Calculated results with some random noise added

4H-carborundum, fluorine interstitial defect paired with a substitutional vanadium impurity at the silicon site by approximate HSE06 -> pairing energy (vanadium_Si (q = 0) + Fᵢ (q = +1) ⇌ (vanadium_Si–Fᵢ) (q = +1), positive if bound) 1.39 eV
θ-aluminum(III) oxide (space group No. 12), diffusion of the Be_Al-V_Al complex, charge state -4 by approximate r²SCAN (remark: The guest and the vacancy have formal charges of one sign, so they may repel, and be kept together only by the definition) -> migration barrier height along [0 1 0] 2.65 eV